Surrogate-model predictions for materials that may not exist:

compound & space group & case & theory & valence band maximum below the vacuum level [eV] \\
\hline
ZrSn4O10 & P-1, No. 2 & (2 1 0) slab & ML-DFT-r2SCAN & 7.5 \\
Y9Zr3In9As2Se27 & P1, No. 1 & (1 1 0) slab & ML-DFT-r2SCAN & 4.7 \\
La3ScO6 & R-3, No. 148 & (21-34) slab & ML-r2SCAN+rVV10 & 4.3 \\
Ba2SF2 & I4/mmm, No. 139 & (1 0 3) slab & ML-r2SCAN+rVV10 & 3.8 \\
In3FeN4 & Cm, No. 8 & (0 1 0) slab & ML-DFT-r2SCAN & 5.0 \\
Cd3Te2S & Imm2, No. 44 & (0 1 1) slab & ML-r2SCAN+rVV10 & 5.7 \\
In3GeBiSe4 & P1 & (101) surface & ML-r2SCAN+D4 & 5.3 \\
In4Ga2O9 & C2/c, No. 15 & (3 1 -1) slab & ML-DFT-r2SCAN & 6.5 \\